Estimates, from a fitted model

For each compound: ML-estimated band gap [electron volts]; ML-estimated highest optical phonon frequency [cm⁻¹]; ML-estimated thermal conductivity k [W/(m K)]; ML-estimated bulk modulus B [GPa]; ML-estimated melting temperature [K]
TaAg3Te4: 1.65, 203, 1.13, 20.1, 1015
Sr2Cd0.4Ca0.6TeO6: 4.12, 769, 1.53, 123, 1956
Ho0.4Nd0.6VO4: 3.54, 895, 5.9, 122, 1982
As4H2O11: 4.48, 2123, 5.2, 53, 768
SnReI7Au2: 1.31, 204, 0.458, 16.5, 617
Rb3Sb1.5As0.5Br9: 2.31, 228, 0.341, 14.3, 856
Li4ZrS12F4: 2.41, 652, 1.38, 20.0, 598
Co2As2H12O13 [P21/c]: 3.48, 3021, 1.83, 45.8, 672